Surrogate-model predictions

A Lu–N defect pair (Lu<sub>Hf</sub>–N<sub>O</sub>) in baddeleyite-type HfO<sub>2</sub> was studied in estimated HSE (remark: shallow levels aren't counted), where its (3+/4+) defect level below the bottom of the conduction band equals 4.96 eV. Within ML-predicted HSE, Al on C's site next to interstitial vanadium (V, which isn't a vacancy) in 3C-SiC (F-43m) is found to have a complex binding energy ((Al<sub>C</sub>–vanadium<sub>i</sub>)[+] from Al<sub>C</sub>[-] + vanadium<sub>i</sub>[2+], positive if bound) of 1.9 eV.